| compound | symmetry | theory | heat of formation [eV atom⁻¹] |
|---|---|---|---|
| C8F15Hg | P-1 | ML-r²SCAN | -1.21 |
| GaC3H7Te2 | P-1 | ML-r2SCAN+rVV10 | -0.14 |